# Estimates from a network trained on simulations for known or invented materials (not simulated directly)

When a largely disordered Al3Lu gate on a-HfSiO4, with 4.5 interfacial O atoms per nm² is calculated with ML-r²SCAN (remark: a learned potential made the glass; this method failed a lab check), the effective work function of the metal on the dielectric is 3.68 eV.
When an AgTc gate on a-HfO2 is calculated with ML-r²SCAN (remark: a learned potential made the glass; this method failed a lab check), the effective work function of the metal on the dielectric is 3.95 eV.
We ran ML-r²SCAN on a crystalline RuTi gate on a-SiO2 (remark: a learned potential made the glass; this method failed a lab check) and found that its effective work function of the metal on the dielectric is 4.01 eV.
We ran ML-r²SCAN on an Ag3Tc gate on a-ZrO2 (remark: a learned potential made the glass; this method failed a lab check) and found that its effective work function of the metal on the dielectric is 4.07 eV.